| formula | symmetry | method | bulk elastic modulus [GPa] |
|---|---|---|---|
| CaAl2O4 | Pnma, No. 62 | ML-r²SCAN | 204 |